A fitted model's guesses for real and hypothetical materials (not simulated directly):

ML-r2SCAN predicts that IrZnSn (space group P4/nmm) has a luminous transmittance of a 10 nm thick film of 32.8 %.